Machine-learning estimates for real and hypothetical materials (not first-principles results)

formula & symmetry & functional & bulk modulus [GPa] \\
\hline
Er3UO6Cl3 & P63/m & ML-r²SCAN & 102 \\
barite-type RbClO4 & - & ML-r²SCAN & 17.7 \\
HfSnWSe4O2 & P3m1, No. 156 & ML-r²SCAN & 31.9 \\
RaPdAl4 & Pmma, No. 51 & ML-r²SCAN & 54 \\